Formula & Functional & Remark & Estimated Tauc gap [eV] \\
\hline
a-Al0.61Si0.39O1.013N0.455 & ML-r2SCAN with HSE06's shift & a learned potential made the glass; this method failed a lab check & 5.2 \\
a-As29Sb71 (at.%) & ML-r2SCAN with HSE06's shift & a learned potential made the glass; this method failed a lab check & 0.3 \\
amorphous Sb7As10Te83 & ML-r2SCAN with HSE06's shift & a learned potential made the glass; this method failed a lab check & 0.5 \\
a-(HfO2)0.63(SiO2)0.25(ZrO2)0.12 & ML-r2SCAN with HSE06's shift & a learned potential made the glass; this method failed a lab check & 5.6 \\
a-Ge23Se65S12 (at.%) & ML-r2SCAN with HSE06's shift & a learned potential made the glass; this method failed a lab check & 1.8 \\
amorphous Ta48Zr31Nb21 oxide & ML-r2SCAN with HSE06's shift & a learned potential made the glass; this method failed a lab check & 4.5 \\
amorphous Sn88In7Sb5 oxide & ML-r2SCAN with HSE06's shift & a learned potential made the glass; this method failed a lab check & 2.2 \\
amorphous La56Sc44 oxynitride with 50% N & ML-r2SCAN with HSE06's shift & a learned potential made the glass; this method failed a lab check & 2.9 \\
a-Ga48Te18S34 (at.%) & ML-r2SCAN with HSE06's shift & a learned potential made the glass; this method failed a lab check & 1.4 \\
amorphous Nb80W11Ta9 oxide & ML-r2SCAN with HSE06's shift & a learned potential made the glass; this method failed a lab check & 4.1 \\
amorphous Ta72Ba22Al6 oxide & ML-r2SCAN with HSE06's shift & a learned potential made the glass; this method failed a lab check & 4.8 \\
amorphous Ag62Ga32In6 alloy (at.%) & ML-r2SCAN with HSE06's shift & a learned potential made the glass; this method failed a lab check & 1.7 \\